Properties predicted by machine learning for real and hypothetical materials (not simulated directly):

With ML-DFT-r2SCAN, we obtain for PV2PtC (P4/mmm) a transverse speed of sound of 3.48 km s⁻¹.
With ML-DFT-r2SCAN, we obtain for Mo2Mn3Ni (P2/m) a lowest of the three principal unscreened plasma energies of 2.06 eV.
Calculations on Ti2GeTe2 (P-3c1, trigonal) with ML-DFT-r2SCAN yield a density of states at the Fermi level of 0.361 per eV per atom.
Calculations on GaIrV2O8 (C2/m) with ML-r2SCAN+U yield a mean acoustic wave velocity of 3.53 km s⁻¹.